Estimated by a model fitted to DFT

* Fd-3m TiW(110) [bcc (110)] on Pm-3n Mo3Si(100): ML-estimated r2SCAN+rVV10 work of separation W_sep 4.77 J/m^2
* RuSb2(010)/Ge(100) stack: ML-estimated r2SCAN+rVV10 work of separation W_sep 1.76 J/m^2
* hexagonal BN(0001)/InAs(110) stack: ML-estimated r2SCAN+rVV10 work of separation W_sep 0.25 J/m^2
* V(110) on SnO2(110) (rutile structure): ML-estimated r2SCAN+rVV10 (remark: this method failed a lab check: a work of adhesion's change between two substrates) work of separation W_sep 4.6 J/m^2